## interface of Zn0.8125Mg0.1875S0.0625Se0.9375 with In0.25Al0.75As0.8125P0.1875, (001) orientation, at the in-plane lattice constant of GaP
ML-HSE06 + SOC results
remark: this method failed a lab check
valence band lineup (Zn0.8125Mg0.1875S0.0625Se0.9375 measured from In0.25Al0.75As0.8125P0.1875): -0.76 eV

## interface of In0.625Ga0.375P with In0.25Al0.75As0.875P0.125, (001) orientation, at the in-plane lattice constant of GaAs
ML-HSE06 + SOC results
remark: this method failed a lab check
valence band lineup (In0.625Ga0.375P measured from In0.25Al0.75As0.875P0.125): -0.06 eV

## Si0.03125Ge0.96875/Zn0.3125Cd0.6875S on Si0.75Ge0.25(001)
ML-HSE06 + SOC results
remark: this method failed a lab check
valence band lineup (Si0.03125Ge0.96875 measured from Zn0.3125Cd0.6875S): 1.96 eV

## interface of In0.125Ga0.875As0.4375Sb0.5625 with In0.5Al0.5As0.25P0.75, (110) orientation, at the in-plane lattice constant of GaAs
ML-HSE06 + SOC results
remark: this method failed a lab check
valence band lineup (In0.125Ga0.875As0.4375Sb0.5625 measured from In0.5Al0.5As0.25P0.75): 1.33 eV

## GaAs/In0.375Al0.625P0.125Sb0.875 on InAs(110)
ML-HSE06 + SOC results
remark: this method failed a lab check
valence band lineup (GaAs measured from In0.375Al0.625P0.125Sb0.875): -0.11 eV

## interface of ZnSe with AlAs0.125P0.4375Sb0.4375, (001) orientation, at the in-plane lattice constant of Al0.5625Ga0.4375P
ML-HSE06 + SOC results
remark: this method failed a lab check
valence band lineup (ZnSe measured from AlAs0.125P0.4375Sb0.4375): -1.11 eV

## In0.25Al0.75N/Mg0.125Zn0.875O on MgO(0001)
ML-HSE06 + SOC results
remark: this method failed a lab check
valence band lineup (In0.25Al0.75N measured from Mg0.125Zn0.875O): -0.18 eV

## interface of MgS0.9375Se0.0625 with InP, (001) orientation, at the in-plane lattice constant of InP
ML-HSE06 + SOC results
remark: this method failed a lab check
valence band lineup (MgS0.9375Se0.0625 measured from InP): -1.67 eV

## interface of AlAs0.125P0.875 with Si, (110) orientation, at the in-plane lattice constant of Al0.875Ga0.125P
ML-HSE06 + SOC results
remark: this method failed a lab check
valence band lineup (AlAs0.125P0.875 measured from Si): -0.76 eV

## In0.3125Ga0.6875As0.4375Sb0.5625/GaSb on GaSb(001)
ML-HSE06 + SOC results
remark: this method failed a lab check
valence band lineup (In0.3125Ga0.6875As0.4375Sb0.5625 measured from GaSb): -0.15 eV

## interface of In0.625Al0.375P with In0.3125Al0.0625Ga0.625As, (110) orientation, at the in-plane lattice constant of GaAs
ML-HSE06 + SOC results
remark: this method failed a lab check
valence band lineup (In0.625Al0.375P measured from In0.3125Al0.0625Ga0.625As): -0.71 eV

## Al0.875Ga0.125As/Al0.125Ga0.875As0.8125Sb0.1875 on GaAs(001)
ML-HSE06 + SOC results
remark: this method failed a lab check
valence band lineup (Al0.875Ga0.125As measured from Al0.125Ga0.875As0.8125Sb0.1875): -0.75 eV

## interface of GaSb with Hg0.3125Cd0.6875Se, (110) orientation, at the in-plane lattice constant of GaSb
ML-HSE06 + SOC results
remark: this method failed a lab check
valence band lineup (GaSb measured from Hg0.3125Cd0.6875Se): 1.15 eV

## interface of Al0.4375Ga0.5625As0.3125P0.6875 with Al0.75Ga0.25As, (001) orientation, at the in-plane lattice constant of GaAs
ML-HSE06 + SOC results
remark: this method failed a lab check
valence band lineup (Al0.4375Ga0.5625As0.3125P0.6875 measured from Al0.75Ga0.25As): -0.02 eV

## interface of In0.1875Ga0.8125Sb with AlAs0.25Sb0.75, (001) orientation, at the in-plane lattice constant of InP
ML-HSE06 + SOC results
remark: this method failed a lab check
valence band lineup (In0.1875Ga0.8125Sb measured from AlAs0.25Sb0.75): 0.74 eV

## In0.125Al0.875As/Al0.125Ga0.875As on AlAs0.9375P0.0625(001)
ML-HSE06 + SOC results
remark: this method failed a lab check
valence band lineup (In0.125Al0.875As measured from Al0.125Ga0.875As): -0.37 eV

## Al0.5Ga0.5As0.875Sb0.125/Al0.75Ga0.25As0.875P0.125 on AlAs(110)
ML-HSE06 + SOC results
remark: this method failed a lab check
valence band lineup (Al0.5Ga0.5As0.875Sb0.125 measured from Al0.75Ga0.25As0.875P0.125): 0.45 eV

## Si/GaAs0.75P0.25 on GaAs(001)
ML-HSE06 + SOC results
remark: this method failed a lab check
valence band lineup (Si measured from GaAs0.75P0.25): -0.03 eV

## interface of Al0.125Ga0.875As with GaAs0.0625Sb0.9375, (001) orientation, at the in-plane lattice constant of InP
ML-HSE06 + SOC results
remark: this method failed a lab check
valence band lineup (Al0.125Ga0.875As measured from GaAs0.0625Sb0.9375): -0.70 eV

## interface of MgS0.1875Te0.8125 with Hg0.5Mg0.5S0.125Se0.125Te0.75, (110) orientation, at the in-plane lattice constant of CdTe
ML-HSE06 + SOC results
remark: this method failed a lab check
valence band lineup (MgS0.1875Te0.8125 measured from Hg0.5Mg0.5S0.125Se0.125Te0.75): -0.47 eV

## interface of Si0.28125Ge0.71875 with Si0.96875Sn0.03125, (110) orientation, at the in-plane lattice constant of Si
ML-HSE06 + SOC results
remark: this method failed a lab check
valence band lineup (Si0.28125Ge0.71875 measured from Si0.96875Sn0.03125): 0.64 eV

## interface of ZnS0.1875Se0.8125 with Al0.8125Ga0.1875As0.25Sb0.75, (110) orientation, at the in-plane lattice constant of In0.25Ga0.75As
ML-HSE06 + SOC results
remark: this method failed a lab check
valence band lineup (ZnS0.1875Se0.8125 measured from Al0.8125Ga0.1875As0.25Sb0.75): -1.56 eV

## In0.125Al0.625Ga0.25N/AlN on In0.25Ga0.75N(10−10)
ML-HSE06 + SOC results
remark: this method failed a lab check
valence band lineup (In0.125Al0.625Ga0.25N measured from AlN): 0.27 eV

## In0.625Ga0.375As0.8125P0.1875/In0.3125Al0.6875P on GaAs(001)
ML-HSE06 + SOC results
remark: this method failed a lab check
valence band lineup (In0.625Ga0.375As0.8125P0.1875 measured from In0.3125Al0.6875P): 0.91 eV